Estimates for ideal, clean interfaces

estimated r2SCAN+rVV10 run on NbN (100) (Fm3̄m)/AlTi₄N₃ (0001) (P6₃/mmc) finished: W_sep = 4 J/m²
estimated r2SCAN+rVV10 run on I4/mcm Cr5B3(001) on I41/a BaWO4(001) (remark: this method failed a lab check: work of separation) finished: W_sep = 1.9 J/m²
estimated r2SCAN+rVV10 run on Fd-3m HfMo2(111) on I4/mmm Pt2Si(101) finished: W_sep = 4.2 J/m²
estimated r2SCAN+rVV10 run on Mg (101̄1) (P6₃/mmc)/AuI (001) (P4₂/ncm) (remark: this method failed a lab check: work of separation) finished: W_sep = 0.3 J/m²